Estimates for ideal, clean interfaces

surrogate r²SCAN+rVV10 run on orthorhombic CrB(010)/B2 TbMg(100) interface finished: interfacial work of separation = 3.78 J m⁻²
surrogate r²SCAN+rVV10 run on P63/mcm Y5Si3(0001) on F-43m GaSb(111)A (remark: this method failed a lab check: work of separation) finished: interfacial work of separation = 2.19 J m⁻²
surrogate r²SCAN+rVV10 run on tetragonal NbPd3(001)/anti-Ruddlesden-Popper Ca4P2O(001) interface (remark: this method failed a lab check: work of separation) finished: interfacial work of separation = 1.71 J m⁻²
surrogate r²SCAN+rVV10 run on cubic V3Sn(110)/cubic V3Sb(110) interface finished: interfacial work of separation = 6.87 J m⁻²
surrogate r²SCAN+rVV10 run on tetragonal TiAl(110)/rhombohedral Zr3O(10-11) interface finished: interfacial work of separation = 2.87 J m⁻²
surrogate r²SCAN+rVV10 run on monoclinic Sr2Ru3O10(10-1)/tetragonal ZrS(001) interface finished: interfacial work of separation = 2.54 J m⁻²
surrogate r²SCAN+rVV10 run on orthorhombic Fe3Al2Si4(010)/orthorhombic TiSi(001) interface finished: interfacial work of separation = 2.56 J m⁻²
surrogate r²SCAN+rVV10 run on rhombohedral Ga2O3(01-12)/Ruddlesden-Popper Ca3Ti2O7(110) interface finished: interfacial work of separation = 1.91 J m⁻²